MnAs4W2O11 [R3m]
functional: ML-r²SCAN+U
zero-point vibrational energy: 64.7 meV per atom

GdCrRuO6 [Cc]
functional: ML-r²SCAN+U+rVV10
energy advantage of parallel spin alignment over the best alternative arrangement: -22 meV per magnetic atom

Nb12BiSb2Au3C6 [P4/mmm]
functional: ML-DFT-r2SCAN
absorption cross section per unit volume of a small sphere in water from 700 to 1350 nm: 4.33 μm²/μm³

Sr2Pd6GaSi [R-3m]
functional: ML-DFT-r2SCAN
highest plasma frequency ωp in any direction: 3.36 eV

(100)-oriented Li4Ag6Te5 surface [Pn-3m]
functional: ML-DFT-r2SCAN
estimated band gap energy at the crystal face: 0.60 eV

PbPSe2 [P4/mmm]
functional: ML-r²SCAN+rVV10
hole effective mass in the ab plane: 0.38 m_e

AcZr2VGe6 [P-62m]
functional: ML-DFT-r2SCAN
μ0M: 0.004 T

MnFeCuGa [F-43m]
functional: ML-DFT-r2SCAN
ε2 at 0.5 eV excluding the intraband (Drude) term: 29.3